Estimated by a model fitted to DFT

| formula | symmetry | case | functional | remark | ε(0/-1) referenced to the valence band edge [eV] |
|---|---|---|---|---|---|
| monoclinic HfO2 | P21/c | C_O-Li_Hf pair | surrogate HSE06 | shallow levels aren't counted | 3.82 |